Estimates for ideal, clean interfaces

Q: What does surrogate r2SCAN+rVV10 give for Ti₂AlC(0001) [P6₃/mmc] grown on KErTe₂(10-14) [R-3m] (remark: this method failed a lab check: work of separation)?
A: The work of separation is 1.69 J/m².

Task: estimate the surrogate r2SCAN+rVV10 result for Ba(110) on YF3(001) (β-YF3 structure) (remark: this method failed a lab check: a work of adhesion's change between two substrates).
Answer: work of separation 0.84 J/m²

Task: estimate the surrogate r2SCAN+rVV10 result for K(110) [Im-3m] grown on Sc₃InN(100) [Pm-3m].
Answer: work of separation 0.8 J/m²

Q: What does surrogate r2SCAN+rVV10 give for MoP(0001) [P-6m2] grown on Pt₃Si(10-1) [C2/m]?
A: The work of separation is 4.26 J/m².

Task: estimate the surrogate r2SCAN+rVV10 result for V₆Si₅(010) [Ibam] grown on FePt(101) [P4/mmm].
Answer: work of separation 4.17 J/m²

Q: What does surrogate r2SCAN+rVV10 give for Sr₂ZnN₂(001) [I4/mmm] grown on NdAlO₃(01-12) [R-3c]?
A: The work of separation is 1.35 J/m².

Q: What does surrogate r2SCAN+rVV10 give for Cr(111) [Im-3m] grown on Mg₂Sn(111) [Fm-3m] (remark: this method failed a lab check: work of separation)?
A: The work of separation is 1.89 J/m².

Q: What does surrogate r2SCAN+rVV10 give for LaGa₂(0001) [P6/mmm] grown on NbN(10-11) [P-6m2]?
A: The work of separation is 2.73 J/m².

Q: What does surrogate r2SCAN+rVV10 give for Pnma PdSi(101) on P-3m1 CaMg2Bi2(0001) (remark: this method failed a lab check: work of separation)?
A: The work of separation is 1.52 J/m².

Task: estimate the surrogate r2SCAN+rVV10 result for R-3 Ba2BiSbO6(10-14) on F-43m ScNiBi(110).
Answer: work of separation 2.02 J/m²

Q: What does surrogate r2SCAN+rVV10 give for Fe(110) deposited on anti-anatase-type Mo₂N(100) (remark: this method has passed no lab check, and failed one on pairs that react)?
A: The work of separation is 4.05 J/m².